# Values estimated by a neural network for possibly hypothetical materials

double-layer Sb2S2O / ML-r²SCAN+rVV10 (remark: this method failed a lab check) / separation energy per unit area: 0.35 J/m^2
double-layer AcSe3 / ML-r²SCAN+rVV10 (remark: this method failed a lab check) / separation energy per unit area: 0.32 J/m^2
bilayer Cr3Te4 / ML-r²SCAN+rVV10 (remark: this method failed a lab check) / separation energy per unit area: 0.39 J/m^2
double-layer YAgP2Se6 / ML-r²SCAN+rVV10 (remark: this method failed a lab check) / separation energy per unit area: 0.25 J/m^2
double-layer CuSe / ML-r²SCAN+rVV10 (remark: this method failed a lab check) / separation energy per unit area: 0.37 J/m^2
double-layer Li3HfO3(OH) / ML-r²SCAN+rVV10 (remark: this method failed a lab check) / separation energy per unit area: 0.47 J/m^2
bilayer BiSe3 / ML-r²SCAN+rVV10 (remark: this method failed a lab check) / separation energy per unit area: 0.34 J/m^2
double-layer ThTe2I2 / ML-r²SCAN+rVV10 (remark: this method failed a lab check) / separation energy per unit area: 0.21 J/m^2
double-layer MoO2F2 / ML-r²SCAN+rVV10 (remark: this method failed a lab check) / separation energy per unit area: 0.30 J/m^2
double-layer KOH / ML-r²SCAN+rVV10 (remark: this method failed a lab check) / separation energy per unit area: 0.39 J/m^2
double-layer ZnBi2Te4 / ML-r²SCAN+rVV10 (remark: this method failed a lab check) / separation energy per unit area: 0.30 J/m^2
bilayer LaTe2S / ML-r²SCAN+rVV10 (remark: this method failed a lab check) / separation energy per unit area: 0.38 J/m^2